Estimates from a network trained on simulations for materials that may not exist.

ML-r2SCAN with hybrid band edges run on a-Al0.6Nb0.4O1.9/GaN stack (remark: a learned potential made the glass; this method failed a lab check) finished: E_c(Al0.6Nb0.4O1.9) - E_c(GaN) = 1.50 eV
ML-r2SCAN with hybrid band edges run on a-P0.7Ta0.3O2.5/4H-SiC stack (remark: a learned potential made the glass; this method failed a lab check) finished: E_c(P0.7Ta0.3O2.5) - E_c(4H-SiC) = 2.54 eV
ML-r2SCAN with hybrid band edges run on a-Hf0.8Zr0.2O2/InGaP2 stack (remark: a learned potential made the glass; this method failed a lab check) finished: E_c(Hf0.8Zr0.2O2) - E_c(InGaP2) = 1.90 eV
ML-r2SCAN with hybrid band edges run on a-Sc0.9Mg0.1O1.45/1L-MoS2 stack (remark: a learned potential made the glass; this method failed a lab check) finished: E_c(Sc0.9Mg0.1O1.45) - E_c(MoS2) = 2.91 eV
ML-r2SCAN with hybrid band edges run on a-Ti0.9Hf0.1O2/InP stack (remark: a learned potential made the glass; this method failed a lab check) finished: E_c(Ti0.9Hf0.1O2) - E_c(InP) = 1.27 eV
ML-r2SCAN with hybrid band edges run on a-Y0.8Si0.2O1.6/GaAs stack (remark: a learned potential made the glass; this method failed a lab check) finished: E_c(Y0.8Si0.2O1.6) - E_c(GaAs) = 2.21 eV
ML-r2SCAN with hybrid band edges run on a-B0.6La0.4O0.91N0.39/Si stack (remark: a learned potential made the glass; this method failed a lab check) finished: E_c(B0.6La0.4O0.91N0.39) - E_c(Si) = 2.03 eV
ML-r2SCAN with hybrid band edges run on a-Nd0.7Dy0.3O1.5/GaN stack (remark: a learned potential made the glass; this method failed a lab check; 4f levels left out) finished: E_c(Nd0.7Dy0.3O1.5) - E_c(GaN) = 1.33 eV
ML-r2SCAN with hybrid band edges run on a-ErScO3/InP stack (remark: a learned potential made the glass; this method failed a lab check; 4f levels left out) finished: E_c(ErScO3) - E_c(InP) = 2.53 eV
ML-r2SCAN with hybrid band edges run on a-Lu0.6Si0.4O1.46N0.16/GaN stack (remark: a learned potential made the glass; this method failed a lab check) finished: E_c(Lu0.6Si0.4O1.46N0.16) - E_c(GaN) = 2.35 eV
ML-r2SCAN with hybrid band edges run on amorphous Si0.6Sr0.4O0.97N0.42 on GaN (remark: a learned potential made the glass; this method failed a lab check) finished: E_c(Si0.6Sr0.4O0.97N0.42) - E_c(GaN) = 2.35 eV
ML-r2SCAN with hybrid band edges run on amorphous AlGaO3 on GaN (remark: a learned potential made the glass; this method failed a lab check) finished: E_c(AlGaO3) - E_c(GaN) = 1.33 eV
ML-r2SCAN with hybrid band edges run on amorphous Zn2Tm2O5 on GaN (remark: a learned potential made the glass; this method failed a lab check; 4f levels left out) finished: E_c(Zn2Tm2O5) - E_c(GaN) = 0.37 eV
ML-r2SCAN with hybrid band edges run on a-Sc0.7Er0.3O1.5/1L-MoS2 stack (remark: a learned potential made the glass; this method failed a lab check; 4f levels left out) finished: E_c(Sc0.7Er0.3O1.5) - E_c(MoS2) = 3.11 eV
ML-r2SCAN with hybrid band edges run on a-P0.8Mg0.2O2.2/GaN stack (remark: a learned potential made the glass; this method failed a lab check) finished: E_c(P0.8Mg0.2O2.2) - E_c(GaN) = 4.68 eV
ML-r2SCAN with hybrid band edges run on a-Dy2O3/1L-WSe2 stack (remark: a learned potential made the glass; this method failed a lab check; 4f levels left out) finished: E_c(Dy2O3) - E_c(WSe2) = 2.51 eV
ML-r2SCAN with hybrid band edges run on a-Al0.9Ta0.1O1.6/InGaSb2 stack (remark: a learned potential made the glass; this method failed a lab check) finished: E_c(Al0.9Ta0.1O1.6) - E_c(InGaSb2) = 3.16 eV
ML-r2SCAN with hybrid band edges run on a-Be0.7Si0.3O1.3/4H-SiC stack (remark: a learned potential made the glass; this method failed a lab check) finished: E_c(Be0.7Si0.3O1.3) - E_c(4H-SiC) = 2.29 eV
ML-r2SCAN with hybrid band edges run on a-GeO1.45N0.36/4H-SiC stack (remark: a learned potential made the glass; this method failed a lab check) finished: E_c(Ge1O1.45N0.36) - E_c(4H-SiC) = -0.24 eV
ML-r2SCAN with hybrid band edges run on a-Hf0.8P0.2O2.1/Ge stack (remark: a learned potential made the glass; this method failed a lab check) finished: E_c(Hf0.8P0.2O2.1) - E_c(Ge) = 3.08 eV
ML-r2SCAN with hybrid band edges run on amorphous Mg0.6Al0.4O1.2 on Si (remark: a learned potential made the glass; this method failed a lab check) finished: E_c(Mg0.6Al0.4O1.2) - E_c(Si) = 1.49 eV
ML-r2SCAN with hybrid band edges run on a-Sm0.7Sc0.3O0.91N0.39/GaN stack (remark: a learned potential made the glass; this method failed a lab check; 4f levels left out) finished: E_c(Sm0.7Sc0.3O0.91N0.39) - E_c(GaN) = 0.83 eV
ML-r2SCAN with hybrid band edges run on a-Hf0.9Ti0.1O2/GaN stack (remark: a learned potential made the glass; this method failed a lab check) finished: E_c(Hf0.9Ti0.1O2) - E_c(GaN) = 1.55 eV
ML-r2SCAN with hybrid band edges run on a-Al0.8La0.2O0.91N0.39/4H-SiC stack (remark: a learned potential made the glass; this method failed a lab check) finished: E_c(Al0.8La0.2O0.91N0.39) - E_c(4H-SiC) = 0.67 eV